Machine-learning estimates, not calculations

Q: What does ML-estimated r2SCAN+rVV10 give for cubic TbZn(100) deposited on cubic BAs(100) (remark: this method failed a lab check: work of separation)?
A: The ideal work of separation is 3.1 J/m².

Q: What does ML-estimated r2SCAN+rVV10 give for orthorhombic ZrSi2(021) deposited on orthorhombic Ir2Si(100)?
A: The ideal work of separation is 4.5 J/m².

Q: What does ML-estimated r2SCAN+rVV10 give for Ru(0001) on OsO2(101) (rutile structure) (remark: this method has passed no lab check, and failed one on pairs that react)?
A: The ideal work of separation is 3.3 J/m².

Task: estimate the ML-estimated r2SCAN+rVV10 result for orthorhombic CoB(210) deposited on cubic NaCl(100) (remark: this method failed a lab check: work of separation).
Answer: ideal work of separation 0.6 J/m²

Task: estimate the ML-estimated r2SCAN+rVV10 result for I-42d CuAlTe2(001) on Fm-3m PbS(110).
Answer: ideal work of separation 0.5 J/m²

Task: estimate the ML-estimated r2SCAN+rVV10 result for orthorhombic CuSe2(001) deposited on tetragonal GeO2(110) (remark: this method failed a lab check: work of separation).
Answer: ideal work of separation 0.9 J/m²

Q: What does ML-estimated r2SCAN+rVV10 give for hexagonal Ti2GaN(0001) deposited on rhombohedral RbErS2(0001) (remark: this method failed a lab check: work of separation)?
A: The ideal work of separation is 0.4 J/m².

Q: What does ML-estimated r2SCAN+rVV10 give for orthorhombic LaLuO3(100) deposited on monoclinic SrBi2O4(100)?
A: The ideal work of separation is 0.8 J/m².

Task: estimate the ML-estimated r2SCAN+rVV10 result for an Y(0001)/LiTaO3(11−20) (lithium niobate structure) stack (remark: this method failed a lab check: a work of adhesion's change between two substrates).
Answer: ideal work of separation 2.4 J/m²

Task: estimate the ML-estimated r2SCAN+rVV10 result for cubic CsPbBr3(100) deposited on cubic Li3NbO4(100).
Answer: ideal work of separation 0.4 J/m²

Task: estimate the ML-estimated r2SCAN+rVV10 result for tetragonal IrO2(100) deposited on tetragonal CrO2(110).
Answer: ideal work of separation 1.2 J/m²

Q: What does ML-estimated r2SCAN+rVV10 give for orthorhombic Ni2Si(100) deposited on rhombohedral NaN3(01-12) (remark: this method failed a lab check: work of separation)?
A: The ideal work of separation is 1 J/m².

Task: estimate the ML-estimated r2SCAN+rVV10 result for orthorhombic ZrSi(010) deposited on cubic CsAu(100) (remark: this method failed a lab check: work of separation).
Answer: ideal work of separation 1.1 J/m²

Q: What does ML-estimated r2SCAN+rVV10 give for a Pt(111)/NiSi(111) (MnP structure) stack (remark: this method has passed no lab check, and failed one on pairs that react)?
A: The ideal work of separation is 4.1 J/m².

Task: estimate the ML-estimated r2SCAN+rVV10 result for Cmmm BiTi8O7(010) on P63/mmc NbSe2(0001).
Answer: ideal work of separation 1.3 J/m²

Task: estimate the ML-estimated r2SCAN+rVV10 result for tetragonal ZrH2(112) deposited on cubic Ag2O(110) (remark: this method failed a lab check: work of separation).
Answer: ideal work of separation 4 J/m²

Q: What does ML-estimated r2SCAN+rVV10 give for cubic Mo3Ge(100) deposited on cubic RbF(100) (remark: this method failed a lab check: work of separation)?
A: The ideal work of separation is 0.8 J/m².

Task: estimate the ML-estimated r2SCAN+rVV10 result for hexagonal K3As(0001) deposited on hexagonal ZnO(11-20).
Answer: ideal work of separation 0.8 J/m²

Task: estimate the ML-estimated r2SCAN+rVV10 result for hexagonal NiAs(10-11) deposited on tetragonal Nb4N5(100).
Answer: ideal work of separation 2.1 J/m²

Task: estimate the ML-estimated r2SCAN+rVV10 result for orthorhombic Mo2C(010) deposited on cubic CoSi(111).
Answer: ideal work of separation 4.5 J/m²

Q: What does ML-estimated r2SCAN+rVV10 give for cubic HfO2(110) deposited on cubic InP(110)?
A: The ideal work of separation is 0.8 J/m².

Q: What does ML-estimated r2SCAN+rVV10 give for cubic Nb3Ge(100) deposited on cubic YbHg(100)?
A: The ideal work of separation is 2.8 J/m².

Q: What does ML-estimated r2SCAN+rVV10 give for cubic Na(111) deposited on tetragonal HfSiS(001)?
A: The ideal work of separation is 0.6 J/m².

Q: What does ML-estimated r2SCAN+rVV10 give for Pnma Ni3B(011) on I41md NbP(103)?
A: The ideal work of separation is 3.9 J/m².